Estimated by a model fitted to DFT

| formula | symmetry | case | theory | remark | result |
|---|---|---|---|---|---|
| wurtzite AlN | P63mc | C_i-Ni_i complex | ML-estimated HSE06 | shallow levels aren't counted | transition level above valence band (-1/-2) 4.07 eV |
| HfZrO4 | Pc | B on Zr's site next to Mg on Hf's site, an ordered alloy | estimated HSE06 | shallow levels aren't counted | 0/-1 thermodynamic level (from VBM) 1.32 eV |
| 4H-SiC | P63mc | Ta in place of one Si atom next to an extra, interstitial C atom | surrogate HSE06 | shallow levels aren't counted | thermodynamic +1/0 level above the valence band 1.56 eV |
| wurtzite GaN | - | F interstitial beside K at a Ga site | estimated HSE06 | shallow levels aren't counted | transition level for -2/-3 relative to the VBM 2.21 eV |
| monoclinic HfO2 | P21/c | In on the Hf site next to a N atom at an interstitial site | ML-estimated HSE06 | shallow levels aren't counted | transition level above valence band (-2/-4) 3.92 eV |
| HfSiO4 | I41/amd | complex of substitutional Mo on the Hf sublattice and the Hf vacancy | surrogate HSE06 | shallow levels aren't counted | energy of the +1/0 transition above the valence band top 1.06 eV |
| diamond cubic Si | Fd-3m | first-neighbour pair formed by an extra F atom between lattice sites and F at a site normally held by Si | ML-HSE06 | shallow levels aren't counted | transition level above valence band (+1/0) 0.72 eV |
| beta-Ga2O3 | - | Mg_Ga substitutional defect next to one Cu atom in place of a host Ga atom | ML-predicted HSE06 | shallow levels aren't counted | transition level above valence band (0/-1) 1.15 eV |
| θ-Al2O3 | - | F_O substitution next to interstitial Cu | ML-estimated HSE06 | shallow levels aren't counted | ε(0/-2) above the valence band maximum 6.47 eV |
| tetragonal SrTiO3 | - | N substituting for O and the Lu-on-Sr substitution side by side | surrogate HSE06 | shallow levels aren't counted | E(+4/+3) − E_VBM 1.47 eV |
| monoclinic ZrO2 | P21/c | Ga_Zr substitution paired with rhenium replacing a zirconium atom | estimated HSE06 | shallow levels aren't counted | transition level above valence band (-1/-2) 4.88 eV |
| BN | F-43m | Ga_N-V_N pair | ML-HSE06 | shallow levels aren't counted | +2/+1 thermodynamic level (from VBM) 1.12 eV |